At the ML-r²SCAN level, amorphous S89Al11 oxynitride with 11% N (remark: a learned potential made the glass) shows an estimated band gap including tail states of 3.64 eV.

According to ML-r2SCAN+D3, a-Ga₀.₆₃As₀.₁Sb₀.₀₉Se₀.₁₈ (remark: a learned potential made the glass) has an estimated E_gap (excl. tail states) of 1.51 eV.

According to ML-HSE, a-Ge₀.₂₃Si₀.₂₄Te₀.₅₃ (remark: a learned potential made the glass) has an estimated E_gap (excl. tail states) of 1.49 eV.

According to ML-r2SCAN+D3, a-Ge₀.₂Si₀.₂₁Te₀.₁₃Se₀.₄₆ (remark: a learned potential made the glass) has an estimated E_gap (excl. tail states) of 1.67 eV.

According to ML-HSE, amorphous Ge12As12Se42Te34 (remark: a learned potential made the glass) has an estimated E_gap (excl. tail states) of 1.75 eV.

According to ML-HSE, a-Sb₀.₁₂Te₀.₄₅Se₀.₄₃ (remark: a learned potential made the glass) has an estimated E_gap (excl. tail states) of 1.31 eV.

At the ML-r²SCAN level, a-SiAlTaOxNy (Si:Al:Ta = 63:20:17, O:N = 85:15) (remark: a learned potential made the glass) shows an estimated band gap including tail states of 2.94 eV.

According to ML-HSE, a-Si₀.₅₂Y₀.₃Ta₀.₁₈O₁.₉₄ (remark: a learned potential made the glass) has an estimated band gap including tail states of 5.29 eV.

At the ML-r²SCAN level, amorphous Ge77Mg14Ti9 oxynitride with 32% N (remark: a learned potential made the glass) shows an estimated band gap including tail states of 2.41 eV.

According to ML-r²SCAN, amorphous Si66Sr25La9 oxide (remark: a learned potential made the glass) has an estimated band gap including tail states of 4.41 eV.

According to ML-r2SCAN+D3, a-Ga₀.₂₁Ge₀.₄₂Si₀.₀₃S₀.₃₄ (remark: a learned potential made the glass) has an estimated E_gap (excl. tail states) of 1.54 eV.

According to ML-r2SCAN+D3, a-Ge₀.₅₃S₀.₄₇ (remark: a learned potential made the glass) has an estimated E_gap (excl. tail states) of 1.55 eV.

At the ML-r²SCAN level, a-Mg₀.₃₃B₀.₃₃Si₀.₂₉Sc₀.₀₅O₁.₄₈ (remark: a learned potential made the glass) shows an estimated band gap including tail states of 4.36 eV.

According to ML-r²SCAN, a-Al₀.₅₁Ga₀.₂₂Si₀.₁₅Ta₀.₁₂O₁.₆₉₅ (remark: a learned potential made the glass) has an estimated band gap including tail states of 3.98 eV.

According to ML-r²SCAN, a-Si₀.₇₃Sr₀.₂₇O₁.₇₃ (remark: a learned potential made the glass) has an estimated band gap including tail states of 4.31 eV.

At the ML-HSE level, a-Bi₀.₁₈Ge₀.₂₃Te₀.₁₈Se₀.₄₁ (remark: a learned potential made the glass) shows an estimated E_gap (excl. tail states) of 1.70 eV.

According to ML-r2SCAN+D3, amorphous Ga4Sb14Se66S16 (remark: a learned potential made the glass) has an estimated E_gap (excl. tail states) of 1.24 eV.

At the ML-HSE level, a-Y₀.₅₇Si₀.₃₅Ta₀.₀₈O₁.₇₅₅ (remark: a learned potential made the glass) shows an estimated band gap including tail states of 5.40 eV.

According to ML-r²SCAN, a-LaSiOxNy (La:Si = 69:31, O:N = 77:23) (remark: a learned potential made the glass) has an estimated band gap including tail states of 3.08 eV.

According to ML-HSE, a-Si₀.₈₂Sr₀.₁₈O₁.₈₂ (remark: a learned potential made the glass) has an estimated band gap including tail states of 5.44 eV.

At the ML-HSE level, a-As₀.₁₂Sb₀.₂₉S₀.₅₉ (remark: a learned potential made the glass) shows an estimated E_gap (excl. tail states) of 2.35 eV.

According to ML-HSE, a-Si₀.₈₇Y₀.₀₉Sr₀.₀₄O₁.₉₁₅ (remark: a learned potential made the glass) has an estimated band gap including tail states of 5.93 eV.

According to ML-r2SCAN+D3, a-As₀.₁₈Sb₀.₄S₀.₄₂ (remark: a learned potential made the glass) has an estimated E_gap (excl. tail states) of 1.44 eV.

At the ML-HSE level, amorphous Si60Al28Y12 oxide (remark: a learned potential made the glass) shows an estimated band gap including tail states of 5.82 eV.

At the ML-HSE level, amorphous Y67Sb33 oxynitride with 20% N (remark: a learned potential made the glass) shows an estimated band gap including tail states of 3.36 eV.

According to ML-HSE, Ge11Si10As49Te4S26 glass (at.%) (remark: a learned potential made the glass) has an estimated E_gap (excl. tail states) of 1.94 eV.

According to ML-HSE, a-La₀.₅₃Al₀.₄Si₀.₀₇O₁.₅₃₅ (remark: a learned potential made the glass) has an estimated band gap including tail states of 5.19 eV.

According to ML-r2SCAN+D3, a-Ga₀.₅₅Si₀.₀₆Se₀.₃₉ (remark: a learned potential made the glass) has an estimated E_gap (excl. tail states) of 1.76 eV.

According to ML-r²SCAN, amorphous Si53Sr31Ta16 oxynitride with 24% N (remark: a learned potential made the glass) has an estimated band gap including tail states of 3.04 eV.

According to ML-HSE, a-Si₀.₆₈Ta₀.₂₆Sc₀.₀₆O₂.₁ (remark: a learned potential made the glass) has an estimated band gap including tail states of 5.20 eV.

According to ML-r²SCAN, a-Si₀.₅₄La₀.₄₆O₁.₇₇ (remark: a learned potential made the glass) has an estimated band gap including tail states of 4.56 eV.

According to ML-HSE, a-Mg₀.₅₂Al₀.₃₆Ti₀.₁₂O₁.₃ (remark: a learned potential made the glass) has an estimated band gap including tail states of 4.64 eV.